These calculated values have been blurred a little, so none is exact

[approximate HSE06] monoclinic hafnium dioxide (P21/c), Sc_Hf–Ta_Hf center: binding energy E_b (energy released on pairing) for Sc_Hf^0 + Ta_Hf^+ -> (Sc_Hf-Ta_Hf)^+ = -0.24 eV